Surrogate-model predictions for known or invented materials.

compound & space group & case & method & result \\
\hline
CsInMoO4BrCl & C2/m & temperature: 300 & ML-DFT (r2SCAN) & κ_L (avg., isotopically pure, 300 K, r2SCAN-BTE) 0.55 W/m-K \\
CoInF6 & P-1 & calculated at 300 K & ML-r2SCAN+U & isotope-pure lattice thermal conductivity (LTC) 4.0 W/m-K \\
BaMgGe2O6 & C2/c & calculated at 300 K & ML-DFT (r2SCAN) & isotope-pure lattice thermal conductivity (LTC) 4.1 W/m-K \\
ordered CaIn1.5Ga0.5S3O & Cc & temperature: 300 & ML-r2SCAN+rVV10 & κ_L (avg., isotopically pure, 300 K, r2SCAN-BTE) 1.16 W/m-K \\
Zn2MoO4(SO3) & P21 & temperature: 300 & ML-DFT (r2SCAN) & κ_L (avg., isotopically pure, 300 K, r2SCAN-BTE) 1.06 W/m-K \\
Y3V2PO12 & I41/amd & at 300 K & ML-DFT (r2SCAN) & isotope-pure lattice thermal conductivity (LTC) 5.9 W/m-K \\
Ga2ZrO5 & Cmcm & at 300 K & ML-DFT (r2SCAN) & isotope-pure lattice thermal conductivity (LTC) 2.90 W/m-K \\
neodymium aluminate & Pnma & calculated at 300 K & ML-DFT (r2SCAN) & isotope-pure lattice thermal conductivity (LTC) 9.3 W/m-K \\